- Ca3CoRu2 (Cmmm, #65): ML-r²SCAN (remark: probably metallic, and in good metals electrons carry most of the heat) glass limit of κ_lat 0.62 W/mK
- SrNi2InGa (Imm2, #44): ML-r²SCAN (remark: probably metallic, and in good metals electrons carry most of the heat) glass limit of κ_lat 0.64 W/mK
- Ti3C2O (C2/m): ML-r²SCAN (remark: probably metallic, and in good metals electrons carry most of the heat) glass limit of κ_lat 2.6 W/mK
- Zr2Cu5Tl12 (R-3m, #166): ML-r²SCAN (remark: probably metallic, and in good metals electrons carry most of the heat) glass limit of κ_lat 0.35 W/mK
- DyRh3Ge2 (P6/mmm, #191): ML-r²SCAN (remark: probably metallic, and in good metals electrons carry most of the heat) glass limit of κ_lat 1.0 W/mK
- CaNi3Mn2 (C2/m, #12): ML-r²SCAN (remark: probably metallic, and in good metals electrons carry most of the heat) glass limit of κ_lat 1.0 W/mK
- Ca32Y7ScSe40 (I-4m2, #119): ML-r²SCAN (remark: probably metallic, and in good metals electrons carry most of the heat) glass limit of κ_lat 0.70 W/mK
- SrAuFSe6 (C2, #5): ML-r²SCAN glass limit of κ_lat 0.34 W/mK
- LaPt2 (P6/mmm): ML-r²SCAN (remark: probably metallic, and in good metals electrons carry most of the heat) glass limit of κ_lat 0.47 W/mK
- Sc3CuIn2 (P4/mmm, #123): ML-r²SCAN (remark: probably metallic, and in good metals electrons carry most of the heat) glass limit of κ_lat 0.75 W/mK
- SrY2Mg4 (Immm, #71): ML-r²SCAN (remark: probably metallic, and in good metals electrons carry most of the heat) glass limit of κ_lat 0.54 W/mK
- VCuZnAl (P4mm, #99): ML-r²SCAN (remark: probably metallic, and in good metals electrons carry most of the heat) glass limit of κ_lat 1.2 W/mK
- Hf3Sb2As2Pt (P6_3/mmc, #194): ML-r²SCAN (remark: probably metallic, and in good metals electrons carry most of the heat) glass limit of κ_lat 0.61 W/mK
- BaLi2Ge3Te3S3 (P4mm, #99): ML-r²SCAN+rVV10 glass limit of κ_lat 0.46 W/mK
- Hf2VZn (P4/mmm): ML-r²SCAN (remark: probably metallic, and in good metals electrons carry most of the heat) glass limit of κ_lat 0.69 W/mK
- BaInF5 (C2/c, #15): ML-r²SCAN glass limit of κ_lat 0.73 W/mK
- SnGe2Te2S (P-1, #2): ML-r²SCAN+rVV10 glass limit of κ_lat 0.37 W/mK
- Ba24Sb4As3P9 (P-1): ML-r²SCAN+rVV10 glass limit of κ_lat 0.33 W/mK
- ZrTeAl5 (Imma, #74): ML-r²SCAN (remark: probably metallic, and in good metals electrons carry most of the heat) glass limit of κ_lat 0.9 W/mK
- Pt9ZnGa2 (P4/mmm, #123): ML-r²SCAN (remark: probably metallic, and in good metals electrons carry most of the heat) glass limit of κ_lat 0.78 W/mK
- NiIrI6 (P-31c): ML-r²SCAN+U glass limit of κ_lat 0.26 W/mK
- SrLu4CdSn2Pd2 (P4_2/mnm, #136): ML-r²SCAN (remark: probably metallic, and in good metals electrons carry most of the heat) glass limit of κ_lat 0.51 W/mK
- Sr3NiGa3F2 (P-62m, #189): ML-r²SCAN (remark: probably metallic, and in good metals electrons carry most of the heat) glass limit of κ_lat 0.69 W/mK
- C17H14ClNO2 (P-1, #2): ML-r²SCAN+rVV10 glass limit of κ_lat 0.9 W/mK